Machine-learning estimates, not calculations

orthorhombic CuTe(001) on a hexagonal Ho(0001) substrate
functional: ML-predicted r2SCAN+rVV10
ideal work of separation (W_sep): 1.9 J/m^2

Pnma ZrPtGe(001) on Pm-3m RuAl(100)
functional: ML-predicted r2SCAN+rVV10
ideal work of separation (W_sep): 4.5 J/m^2

P4/mmm FeNi(100) on P-3m1 HfS2(0001)
functional: ML-predicted r2SCAN+rVV10
remark: this method failed a lab check: work of separation
ideal work of separation (W_sep): 1.3 J/m^2

P63/mmc Nb4AlC3(0001) on P63/mmc Tm(0001)
functional: ML-predicted r2SCAN+rVV10
ideal work of separation (W_sep): 3.5 J/m^2

tetragonal Ti2N(110) on an orthorhombic Pd2B(110) substrate
functional: ML-predicted r2SCAN+rVV10
ideal work of separation (W_sep): 4.4 J/m^2

P4/mbm Nb3Si2(110) on P63/m Nb3S4(10-10)
functional: ML-predicted r2SCAN+rVV10
ideal work of separation (W_sep): 2.9 J/m^2

cubic Co2FeAl(100) on an orthorhombic BaPd(010) substrate
functional: ML-predicted r2SCAN+rVV10
ideal work of separation (W_sep): 1.9 J/m^2

cubic Nb3Au(110) on a monoclinic Cu2GeS3(010) substrate
functional: ML-predicted r2SCAN+rVV10
remark: this method failed a lab check: work of separation
ideal work of separation (W_sep): 3.5 J/m^2

hexagonal Pt2Ge(10-10) on an orthorhombic Rb2PtS2(001) substrate
functional: ML-predicted r2SCAN+rVV10
remark: this method failed a lab check: work of separation
ideal work of separation (W_sep): 0.6 J/m^2

tetragonal Gd2BiO2(001) on a tetragonal FeGa3(001) substrate
functional: ML-predicted r2SCAN+rVV10
remark: this method failed a lab check: work of separation
ideal work of separation (W_sep): 2 J/m^2

Pm-3m YPd3(110) on I4/mmm In(101)
functional: ML-predicted r2SCAN+rVV10
ideal work of separation (W_sep): 2.9 J/m^2

tetragonal W5Si3(110) on a cubic PdGa(110) substrate
functional: ML-predicted r2SCAN+rVV10
ideal work of separation (W_sep): 3.6 J/m^2